Estimated by a model fitted to DFT

Crystal  Functional  Remark  Result
fcc Pt (111)/rhombohedral PrAlO3 (0001) interface  estimated r2SCAN+rVV10  this method failed a lab check: work of separation  work per unit area to separate the interface into two free surfaces 1.2 J m-2
Cr (110) coating on rock salt-structured ScN (001)  estimated r2SCAN+rVV10  this method failed its lab check  reversible work per unit area to separate the interface into two free surfaces 2 J m-2
Pmn21 WTe2(001) on I41/a SrWO4(101)  estimated r2SCAN+rVV10  this method failed a lab check: work of separation  work per unit area to separate the interface into two free surfaces 0.3 J m-2
rhombohedral Ni3Se2 (01-12)/orthorhombic PtGe2 (110) interface  estimated r2SCAN+rVV10  -  work per unit area to separate the interface into two free surfaces 1.4 J m-2
hexagonal V2AlC (0001)/tetragonal SrWO4 (101) interface  estimated r2SCAN+rVV10  this method failed a lab check: work of separation  work per unit area to separate the interface into two free surfaces 1.1 J m-2
bcc Nb (110)/fcc Pt (110) interface  estimated r2SCAN+rVV10  -  work per unit area to separate the interface into two free surfaces 5.6 J m-2
body-centered tetragonal In (101)/C15 NdMg2 (100) interface  estimated r2SCAN+rVV10  -  work per unit area to separate the interface into two free surfaces 1.8 J m-2
cubic Ca (110)/hexagonal NbN (10-10) interface  estimated r2SCAN+rVV10  -  work per unit area to separate the interface into two free surfaces 2.2 J m-2
I4/mmm In(101) on I4/mcm TiSb2(101)  estimated r2SCAN+rVV10  -  work per unit area to separate the interface into two free surfaces 1.3 J m-2
Zr (0001) coating on FeSi-structured CoSi (001)  estimated r2SCAN+rVV10  this method has passed no lab check, and failed one on pairs that react  reversible work per unit area to separate the interface into two free surfaces 4.3 J m-2
Ca (111) coating on rock salt-structured CaO (001)  estimated r2SCAN+rVV10  this method failed a lab check: a work of adhesion's change between two substrates  reversible work per unit area to separate the interface into two free surfaces 0.6 J m-2
Bi(0001) on N-ended Ti3AlN(111) (antiperovskite structure)  estimated r2SCAN+rVV10  this method has passed no lab check, and failed one on pairs that react  reversible work per unit area to separate the interface into two free surfaces 0.7 J m-2
Fd-3m LaNi2(100) on I-4 ZnGa2Te4(100)  estimated r2SCAN+rVV10  this method failed a lab check: work of separation  work per unit area to separate the interface into two free surfaces 2 J m-2
pyrochlore Bi2Ru2O7 (111)/cubic ScS (100) interface  estimated r2SCAN+rVV10  -  work per unit area to separate the interface into two free surfaces 3.2 J m-2
Imm2 Cu2GeTe3(121) on I4/mcm W5Si3(110)  estimated r2SCAN+rVV10  -  work per unit area to separate the interface into two free surfaces 2.4 J m-2
Fm-3m ScSb(100) on Pnnm PtGe2(110)  estimated r2SCAN+rVV10  -  work per unit area to separate the interface into two free surfaces 1 J m-2
In (101) coating on TiAl-terminated antiperovskite-structured Ti3AlN (111)  estimated r2SCAN+rVV10  this method has passed no lab check, and failed one on pairs that react  reversible work per unit area to separate the interface into two free surfaces 2.4 J m-2
Pm-3n Mo3Si(110) on Fd-3m MgCu2(110)  estimated r2SCAN+rVV10  -  work per unit area to separate the interface into two free surfaces 4.8 J m-2
rhombohedral Sb (0001)/rhombohedral MoB2 (01-12) interface  estimated r2SCAN+rVV10  -  work per unit area to separate the interface into two free surfaces 1.4 J m-2
CuPd(110) on LiCl(110) (rock salt structure)  estimated r2SCAN+rVV10  this method failed a lab check: a work of adhesion's change between two substrates  reversible work per unit area to separate the interface into two free surfaces 0.7 J m-2
cubic ZrIr3 (100)/cubic LuS (100) interface  estimated r2SCAN+rVV10  -  work per unit area to separate the interface into two free surfaces 3.6 J m-2
hexagonal LaCu2 (0001)/orthorhombic Ni3B (010) interface  estimated r2SCAN+rVV10  -  work per unit area to separate the interface into two free surfaces 3.9 J m-2
Ce (111) coating on Nb-terminated aluminium diboride-structured NbB2 (0001)  estimated r2SCAN+rVV10  this method has passed no lab check, and failed one on pairs that react  reversible work per unit area to separate the interface into two free surfaces 3.5 J m-2
tetragonal InGaP2 (112) [zincblende (110)]/cubic AlP (110) interface  estimated r2SCAN+rVV10  -  work per unit area to separate the interface into two free surfaces 2.1 J m-2
cubic ZrRu (100)/tetragonal Ni3P (110) interface  estimated r2SCAN+rVV10  -  work per unit area to separate the interface into two free surfaces 3.9 J m-2
orthorhombic BaH2 (001)/β-NaN3 (11-20) interface  estimated r2SCAN+rVV10  -  work per unit area to separate the interface into two free surfaces 0.5 J m-2
delafossite PtCoO2 (0001)/orthorhombic Ba2ZnSb2 (010) interface  estimated r2SCAN+rVV10  this method failed a lab check: work of separation  work per unit area to separate the interface into two free surfaces 2.7 J m-2
orthorhombic PtGeSe (100)/tetragonal AgGaS2 (101) interface  estimated r2SCAN+rVV10  -  work per unit area to separate the interface into two free surfaces 0.9 J m-2
hexagonal Hf (0001)/ilmenite-type CaSnO3 (10-14) interface  estimated r2SCAN+rVV10  this method failed a lab check: work of separation  work per unit area to separate the interface into two free surfaces 3.8 J m-2
orthorhombic CaTi2O4 (010)/hexagonal Ba4Ta2O9 (0001) interface  estimated r2SCAN+rVV10  this method failed a lab check: work of separation  work per unit area to separate the interface into two free surfaces 0.8 J m-2
R-3m Y2C(10-14) on P4/mmm MnPt(001)  estimated r2SCAN+rVV10  -  work per unit area to separate the interface into two free surfaces 2.9 J m-2
λ-NdBO3 (011)/β-Zr2N2S (0001) interface  estimated r2SCAN+rVV10  -  work per unit area to separate the interface into two free surfaces 1 J m-2